formula & theory & n-SBH [eV] \\
\hline
Al(001) coating on α-cristobalite-type SiO2(111) & ML-r2SCAN+rVV10 with HSE06 band edges & 4.2 \\
Hf(0001) coating on Sc2O3(110) & ML-r2SCAN+rVV10 with HSE06 band edges & 1.2 \\
Re(0001) coating on V2O5(001) & ML-r2SCAN+rVV10 with HSE06 band edges & 0.5 \\
Cu(111) on Mg-ended KMgF3(001) (cubic perovskite structure) & ML-r2SCAN+rVV10 with HSE06 band edges & 4.9 \\
Cu(111) coating on YVO4(110) & ML-r2SCAN+rVV10 with HSE06 band edges & 0.3 \\
Ni(001) coating on NaF(110) & ML-r2SCAN+rVV10 with HSE06 band edges & 3.2 \\
Pb(001) coating on La2SiO5(100) & ML-r2SCAN+rVV10 with HSE06 band edges & 2.8 \\
Mo(110) coating on ZnTiO3(10−14) & ML-r2SCAN+rVV10 with HSE06 band edges & 1.1 \\
CuZn(110) coating on LaScO3(010) & ML-r2SCAN+rVV10 with HSE06 band edges & 3.0 \\
Ru(0001) coating on LaOCl(001) & ML-r2SCAN+rVV10 with HSE06 band edges & 1.8 \\
CuZn(110) coating on TiO2-terminated BaTiO3(001) & ML-r2SCAN+rVV10 with HSE06 band edges & 0.0 \\
Ni(001) coating on Ta3N5(011) & ML-r2SCAN+rVV10 with HSE06 band edges & 0.3 \\
Cu3Au(111) coating on TiO2-terminated SrTiO3(001) & ML-r2SCAN+rVV10 with HSE06 band edges & 0.3 \\
CuPd(110) on LiGaO2(100) (β-NaFeO2 structure) & ML-r2SCAN+rVV10 with HSE06 band edges & 2.2 \\
Ni(001) on ZnF2(110) (rutile structure) & ML-r2SCAN+rVV10 with HSE06 band edges & 1.7 \\
Cu(001) on SrMoO4(112) (scheelite structure) & ML-r2SCAN+rVV10 with HSE06 band edges & 0.9 \\